W3In on amorphous HfO2 by ML-DFT (r2SCAN) (remark: a learned potential made the glass; this method failed a lab check) -> effective work function of the metal on the dielectric 4.01 eV
crystalline SiCr gate electrode on HfSiO4 by ML-DFT (r2SCAN) (remark: a learned potential made the glass; this method failed a lab check) -> effective work function of the metal on the dielectric 4.43 eV